None of the values below was calculated or measured; each is a machine-learned estimate of what the named method would yield. Some random noise has been added.

Going by surrogate HSE06, the binding energy E_b (neutral defects, energy released on pairing) for Se on S's site next to Si on Mo's site in 2H-MoS2 (P63/mmc) should be 0.0 eV.
Applied to F substituting for Se in the first coordination shell of an added vanadium atom on top of the layer in 1L WSe2, surrogate HSE06 gives the pair dissociation energy (energy needed to split the neutral pair into isolated neutral defects) as 2.76 eV.
In the case of 1L MoSe2 containing Te occupying one Se site and Bi at a site normally held by Se as nearest neighbours, the binding energy (neutral pair relative to its separate neutral parts, positive if bound) from surrogate HSE06 is about -0.1 eV.
Method: surrogate HSE06; property: binding energy of the complex (neutral defects, positive if bound); structure: the Cd_Ge-Se_O complex in α-quartz germania; value: about 3.4 eV.
This section concerns interstitial Zn next to interstitial Zr in wurtzite GaN (P63mc), whose binding energy (neutral defects, energy cost of separating the pair) in surrogate HSE06 is 0.5 eV.
When Ge on W's site next to Si on Se's site in 2H-WSe2 (P63/mmc) is treated with surrogate HSE06, the binding energy Eb for neutral defects (energy cost of separating the pair) is about 0.7 eV.
If surrogate HSE06 is used for S on O's site next to interstitial Nb in wurtzite BeO (P63mc), the resulting binding energy (positive if they attract) (between neutral defects) is 0.09 eV.
With exchange and correlation described by surrogate HSE06, the binding energy (positive if they attract) (between neutral defects) for the (Ag_Si + O_i) complex in alpha-quartz silica is about 1.9 eV.
Note on the Bᵢ–Ruᵢ complex in α-stannous oxide (No. 129): association energy for neutral defects (energy released on pairing) with surrogate HSE06 is 1.2 eV.
